Throughout this document, values are a machine-learned model's estimates of what the named functional would produce, not calculations or measurements. Some random noise has been added.

For the segregation energy (negative when the best interface site is more stable than a site inside the semiconductor) of the Zn_Si substitutional defect where PdSi meets SiGe (110) (remark: an idealized interface), ML-predicted r²SCAN yields -1.6 eV.
Q: What is the ML-predicted r²SCAN segregation energy (energy change on moving the dopant from inside the semiconductor to its most stable interface site) for interstitial H at the interface of Ge (111) with an overlayer of W (remark: an idealized interface)? A: -0.7 eV.
In this work, the segregation energy (energy change on moving the dopant from inside the semiconductor to its most stable interface site) for B on the Si sublattice at the interface of Zr5Ge3 (Mn5Si3 type) on SiGe (110) (remark: an idealized interface) at the ML-predicted r²SCAN level is -0.6 eV.
In the ML-predicted r²SCAN description of a single Ta interstitial at the junction of TiRh3 (relaxed from COD 1537861) and SiGe (110) (remark: an idealized interface), the segregation energy (energy change on moving the dopant from inside the semiconductor to its most stable interface site) is -1.14 eV.
In the ML-predicted r²SCAN description of an extra N atom between lattice sites at the interface that Si (110) forms with NiAl (remark: an idealized interface), the dopant segregation energy (best interface site relative to the semiconductor interior, negative if the interface is preferred) is -2.5 eV.
With ML-predicted r²SCAN, the best-site segregation energy for an interstitial S atom at the interface of Y2Au on Si (110) (remark: an idealized interface) is -3.74 eV.
Estimated segregation energy (energy change on moving the dopant from inside the semiconductor to its most stable interface site) for Te at a site normally held by Si at the interface of PdSi on SiGe (110) (remark: an idealized interface) (ML-predicted r²SCAN): about -2.02 eV.
If ML-predicted r²SCAN is used for a substitutional Sb atom located at the SiGe (100)/NiSi boundary (remark: an idealized interface), the resulting segregation energy (negative when the best interface site is more stable than a site inside the semiconductor) is -0.98 eV.
If you need the energy of segregation (dopant at the optimal interface site minus dopant in the semiconductor) for a substitutional Se atom at the interface that Si (111) forms with Y (remark: an idealized interface), ML-predicted r²SCAN gives -5.1 eV.
For an extra Ni atom between lattice sites at the interface of Si (100) with an overlayer of Nb (remark: an idealized interface), the ML-predicted r²SCAN best-site segregation energy is -2.1 eV.
Based on ML-predicted r²SCAN, the dopant segregation energy (best interface site relative to the semiconductor interior, negative if the interface is preferred) for one Mo atom in an interstitial position sitting between the Pt film and the Si (110) surface (remark: an idealized interface) is estimated at -1.8 eV.
Estimated solute segregation energy (energy with the dopant at its preferred interface site less that with it in the semiconductor) for YGe on Si (111) with Co at an interstitial site at the interface (remark: an idealized interface) (ML-predicted r²SCAN): about -1.1 eV.
The segregation energy (final minus initial energy as the dopant leaves the semiconductor interior for the best interface site) for the Cr interstitial placed at the Pb (fcc)-on-Si (110) interface (remark: an idealized interface), according to ML-predicted r²SCAN, is -1.11 eV.
When a substitutional Be atom at the interface of Si (100) with an overlayer of PdGa5 (relaxed from COD 1522867) (remark: an idealized interface) is treated with ML-predicted r²SCAN, the segregation energy (dopant energy at the best interface site minus that inside the semiconductor) is -1.5 eV.
